hexagonal Mn₄AuGaN₂ (space group P6̄m2, no. 187) | ML-r²SCAN | ωp: 2.48 eV
cubic Rb₃ReH₆ (space group Fm3̄m, no. 225) | ML-HSE06 | predicted E_gap: 1.52 eV